Surrogate-model predictions

According to ML-r²SCAN+rVV10, the Si-terminated Ti3SiC2(0001)/Ta(110) interface (remark: this method has passed no lab check, and failed one on pairs that react) has a W_sep of 4.98 J m⁻².
At the ML-r²SCAN+rVV10 level, the cubic SrPd2(100)/tetragonal AgGaSe2(101) interface (remark: this method failed a lab check: work of separation) shows a W_sep of 1.93 J m⁻².
At the ML-r²SCAN+rVV10 level, the trigonal SiTe2(10-10)/SiO2(100) (P4_12_12) interface (remark: this method failed a lab check: work of separation) shows a W_sep of 1.86 J m⁻².
At the ML-r²SCAN+rVV10 level, the orthorhombic PtSi(100)/tetragonal CuAu(101) interface shows a W_sep of 2.57 J m⁻².
According to ML-r²SCAN+rVV10, the rhombohedral HgIn(11-20)/cubic BP(100) interface (remark: this method failed a lab check: work of separation) has a W_sep of 1.72 J m⁻².
At the ML-r²SCAN+rVV10 level, the cubic Rb2TeCl6(111)/trigonal BiPO4(10-10) interface shows a W_sep of 0.3 J m⁻².
According to ML-r²SCAN+rVV10, the orthorhombic OsP2(010)/wurtz-stannite Cu2ZnSiS4(110) interface has a W_sep of 0.91 J m⁻².
According to ML-r²SCAN+rVV10, the L12 NbIr3(100)/rhombohedral Ti5Al2C3(0001) interface has a W_sep of 6.42 J m⁻².
At the ML-r²SCAN+rVV10 level, the monoclinic TaSb2(001)/tetragonal FePt(001) interface shows a W_sep of 4.42 J m⁻².
According to ML-r²SCAN+rVV10, the cubic RhSi(100)/rhombohedral LiRhO2(10-14) interface (remark: this method failed a lab check: work of separation) has a W_sep of 1.9 J m⁻².
According to ML-r²SCAN+rVV10, P-3m1 BaMg2P2(0001) on Fm-3m CaF2(110) has a W_sep of 1.06 J m⁻².
At the ML-r²SCAN+rVV10 level, the rhombohedral NaErS2(10-14)/chalcopyrite CaGeN2(001) interface shows a W_sep of 1.19 J m⁻².
According to ML-r²SCAN+rVV10, the chalcopyrite MgGeP2(001)/tetragonal K2MgH4(001) interface has a W_sep of 1.12 J m⁻².
According to ML-r²SCAN+rVV10, the hexagonal Hf2S(0001)/monoclinic SrNb2O6(101) interface (remark: this method failed a lab check: work of separation) has a W_sep of 2.81 J m⁻².
According to ML-r²SCAN+rVV10, Fm-3m PrH2(110) on Pnma CaSnO3(001) (remark: this method failed a lab check: work of separation) has a W_sep of 2.32 J m⁻².
According to ML-r²SCAN+rVV10, the defect chalcopyrite ZnIn2Se4(100)/tetragonal BaHfN2(001) interface has a W_sep of 0.51 J m⁻².